I3Sc2Se6Y [C2/m], Y-site Zr (Zr_Y) / ML-DD-RSH-CAM (remark: further charges may be stable) / (+/0) charge transition level above the VBM 1.48 eV
ordered CdTe0.125Se0.875 [F-43m], Te on the Cd site (Te_Cd) / ML-r²SCAN with HSE06 band edges (remark: further charges may be stable) / (+/0) charge transition level above the VBM 0.57 eV
Bi4GeS7 [P21/m], Ge-site Ni (Ni_Ge) / ML-r²SCAN+rVV10 with HSE06 band edges (remark: further charges may be stable) / (+/0) charge transition level above the VBM 0.29 eV
La2O9Te2 [P-1], O-site F (F_O) / ML-r²SCAN with HSE06 band edges (remark: further charges may be stable) / (+/0) charge transition level above the VBM 2.99 eV
Hf2O5S2Tb2 [I4/mmm], Hf-site Nb (Nb_Hf) / ML-r²SCAN with HSE06 band edges (remark: further charges may be stable; 4f levels left out) / (+/0) charge transition level above the VBM 1.92 eV
Ge2O10Zr3 [I41/a], Zr on the O site (Zr_O) / ML-DD-RSH-CAM (remark: further charges may be stable) / (+/0) charge transition level above the VBM 4.95 eV
BaMg3N4Ti [Cm], N-site O (O_N) / ML-HSE06 (remark: further charges may be stable) / (+/0) charge transition level above the VBM 2.98 eV
Bi4Cl2O4Te [I4/mmm], Cl on the Te site (Cl_Te) / ML-HSE06 (remark: further charges may be stable) / (+/0) charge transition level above the VBM 1.10 eV
potassium tetrahydroborate [P42/nmc], B-site W (W_B) / ML-r²SCAN with HSE06 band edges (remark: further charges may be stable) / (+/0) charge transition level above the VBM 4.48 eV
BaO5Zr2 [C2/m], Zr-site Nb (Nb_Zr) / ML-DD-RSH-CAM (remark: further charges may be stable) / (+/0) charge transition level above the VBM 4.58 eV
AcNaO4Ti [P4/nmm], O on the Na site (O_Na) / ML-r²SCAN with HSE06 band edges (remark: further charges may be stable) / (+/0) charge transition level above the VBM 1.17 eV
AgPSr [P63/mmc], P-site S (S_P) / ML-r²SCAN with HSE06 band edges (remark: further charges may be stable) / (+/0) charge transition level above the VBM 0.88 eV
KCdSb [P4/nmm], interstitial H / ML-r²SCAN+rVV10 with HSE06 band edges (remark: further charges may be stable) / (+/0) charge transition level above the VBM 0.30 eV
yttrium(III) oxide [P-3m1], Y-site Ga (Ga_Y) / ML-HSE06 (remark: further charges may be stable) / (+/0) charge transition level above the VBM 0.60 eV
beryllium selenide [Fm-3m], native Se interstitial (Se_i) / ML-DD-RSH-CAM (remark: further charges may be stable) / (+/0) charge transition level above the VBM 0.57 eV
PRuSe [P21/c], Se-site As (As_Se) / ML-HSE06 (remark: further charges may be stable) / (+/0) charge transition level above the VBM 0.12 eV
SrCuScSe2S [Cmcm], La on Sr's site / ML-r²SCAN with HSE06 band edges (remark: further charges may be stable) / (+/0) charge transition level above the VBM 1.59 eV
Ga2SbP [R3m], P vacancy / ML-DD-RSH-CAM (remark: further charges may be stable) / (+/0) charge transition level above the VBM 0.17 eV
Ba2GaGeN [P21/m], Y on Ba's site / ML-r²SCAN+rVV10 with HSE06 band edges (remark: further charges may be stable) / (+/0) charge transition level above the VBM 0.33 eV
BiGaPt2Zr2 [I-42d], Bi-site vacancy (V_Bi) / ML-DD-RSH-CAM (remark: further charges may be stable) / (+/0) charge transition level above the VBM 0.44 eV
beryllium orthosilicate [Pmn21], native O interstitial (O_i) / ML-HSE06 (remark: further charges may be stable) / (+/0) charge transition level above the VBM 1.20 eV
Al4O7Sn [Pmn21], Al-site Sc (Sc_Al) / ML-r²SCAN with HSE06 band edges (remark: further charges may be stable) / (+/0) charge transition level above the VBM 0.58 eV
Se8Sr2Zr3 [C2/m], Sr on the Se site (Sr_Se) / ML-DD-RSH-CAM (remark: further charges may be stable) / (+/0) charge transition level above the VBM 1.98 eV
AgAl3As2Se2 [P-4m2], Ag-site Sr (Sr_Ag) / ML-r²SCAN with HSE06 band edges (remark: further charges may be stable) / (+/0) charge transition level above the VBM 2.04 eV
cadmium oxyorthosilicate [P4/nmm], Cd-site Li (Li_Cd) / ML-DD-RSH-CAM (remark: further charges may be stable) / (+/0) charge transition level above the VBM 0.91 eV
SrHg2O2I2 [P21/c], Hg on Sr's site / ML-r²SCAN with HSE06 band edges (remark: further charges may be stable) / (+/0) charge transition level above the VBM 0.31 eV
BeF3Rb [P212121], F-site S (S_F) / ML-DD-RSH-CAM (remark: further charges may be stable) / (+/0) charge transition level above the VBM 6.03 eV
AgIn2PSe2 [I-4m2], In-site Zr (Zr_In) / ML-r²SCAN+rVV10 with HSE06 band edges (remark: further charges may be stable) / (+/0) charge transition level above the VBM 0.86 eV
ZnAl2O4 [Cc], Al vacancy / ML-HSE06 (remark: further charges may be stable) / (+/0) charge transition level above the VBM 0.97 eV
Cs3IO5 [Cmcm], Ba on Cs's site / ML-HSE06 (remark: further charges may be stable) / (+/0) charge transition level above the VBM 2.96 eV
HgS2Tl2 [P-1], Hg-site Li (Li_Hg) / ML-r²SCAN+rVV10 with HSE06 band edges (remark: further charges may be stable) / (+/0) charge transition level above the VBM 0.25 eV
scandium oxide chloride [Pmmn], Sc-site Zr (Zr_Sc) / ML-r²SCAN+rVV10 with HSE06 band edges (remark: further charges may be stable) / (+/0) charge transition level above the VBM 4.82 eV